In place of calculations or measurements, all entries below give a machine-learned model's estimate of what the named method would yield. Some random noise has been added.

We consider a single boron interstitial located at the germanium(001)/LaGa₂ boundary (remark: an idealized interface), for which the ML-predicted r²SCAN dopant segregation energy is -2.4 eV.
The ML-predicted HSE binding energy (neutral pair from neutral constituents, energy released on pairing) for a defect pair of Mo incorporated on the In sublattice and C incorporated on the P sublattice (MoIn–CP) in indium(III) phosphide is about 0.8 eV.
ML-predicted HSE association energy (isolated defects minus complex) for neutral pair from neutral constituents for a defect pair of interstitial Pd and a Ca-for-Zn substitution in cubic ZnS: 1.2 eV.
The ML-predicted r2SCAN+rVV10 functional places the relaxed work of separation (impurity left on the energetically preferred surface) for AgMg(110) bonded to scandium diboride (101̄1) (aluminium diboride structure) with 2.4 atoms/nm² of chlorine in between (remark: this method has passed no lab check, and failed one on pairs that react) at about 1.1 J/m2.
System: the tantalum(110)/TiAl-terminated Ti₃AlN(001) (antiperovskite structure) boundary decorated with 7.4 fluorine atoms per square nanometre (remark: this method has passed no lab check, and failed one on pairs that react); functional: ML-predicted r2SCAN+rVV10; relaxed work of separation (cost per unit area of detaching the film, with the impurity on the more favourable face): 1.6 J/m2.
